Machine-learning estimates, not calculations

Compound	Functional	Remark	Ideal work of separation [J/m^2]
Cmcm CaTi₂O₄(001) deposited on Fm3̄m NaI(100)	surrogate r2SCAN+rVV10	this method failed a lab check: work of separation	0.53
Pm3̄m LaSn₃(100) deposited on P6/mmm ZrB₂(101̄1)	surrogate r2SCAN+rVV10	-	2.11
Pnma SrRuO3(010) on Pnma La2TiO5(100)	surrogate r2SCAN+rVV10	this method failed a lab check: work of separation	2.17
Fm-3m BaF2(111) on P-3m1 CaMg2As2(0001)	surrogate r2SCAN+rVV10	-	1.2
F4̄3m NiMnSb(100) deposited on F4̄3m AlP(110)	surrogate r2SCAN+rVV10	this method failed a lab check: work of separation	1.75
Pnma TiB(210) deposited on P6₃/mmc Ti₃Al(101̄0)	surrogate r2SCAN+rVV10	-	4.2
Fm-3m Co2FeSi(111) on P6/mmm YSi2(10-10)	surrogate r2SCAN+rVV10	-	4.21
Pnma TiSi(210) deposited on Fm3̄m Pt(111)	surrogate r2SCAN+rVV10	-	4.3
P4/mmm CoPt(101) on P2/c YTaO4(010)	surrogate r2SCAN+rVV10	this method failed a lab check: work of separation	0.74
Hf(0001)/β-gallia-structured Al₂O₃(100) interface	surrogate r2SCAN+rVV10	this method failed a lab check: a work of adhesion's change between two substrates	1.31
P6₃mc Ru₇B₃(101̄0) deposited on Fm3̄m CaO(100)	surrogate r2SCAN+rVV10	this method failed a lab check: work of separation	1.45
Fm3̄m ThSe(100) deposited on P6₃/mmc BN(0001)	surrogate r2SCAN+rVV10	this method failed a lab check: work of separation	0.34
Fe(110)/Sr-terminated SrSnO₃(010) interface	surrogate r2SCAN+rVV10	this method failed a lab check: a work of adhesion's change between two substrates	1.34
Cmcm TiSi₂(021) deposited on I4/mmm TiGa₃(112)	surrogate r2SCAN+rVV10	-	2.34
Fm3̄m Pt(111) deposited on Pnma ZrGe(110)	surrogate r2SCAN+rVV10	-	3.71
F4̄3m GaAs(100) deposited on Fm3̄m CeO₂(110)	surrogate r2SCAN+rVV10	-	1.45
F4̄3m InAs(111)A deposited on P6₃/mmc MoSe₂(0001)	surrogate r2SCAN+rVV10	-	0.3
Amm2 BaTiO₃(100) deposited on P4₂/nmc ZrO₂(001)	surrogate r2SCAN+rVV10	-	1.72
Ir(001)/SrMoO₄(112) interface	surrogate r2SCAN+rVV10	this method failed a lab check: a work of adhesion's change between two substrates	0.97
R3̄m PdCoO₂(011̄2) deposited on Fm3̄m Cu(111)	surrogate r2SCAN+rVV10	-	2.17
P6₃/mmc AuSn(101̄1) deposited on Cmcm LaRh(010)	surrogate r2SCAN+rVV10	-	2.25
P3̄m1 HfSe₂(0001) deposited on F4̄3m BP(100)	surrogate r2SCAN+rVV10	-	0.2
Ibam V₆Si₅(010) deposited on P6₃/mmc AgCoO₂(0001)	surrogate r2SCAN+rVV10	this method failed a lab check: work of separation	2.52
Fddd TiSi₂(010) deposited on Pm3̄m CuAu₃(111)	surrogate r2SCAN+rVV10	-	2.89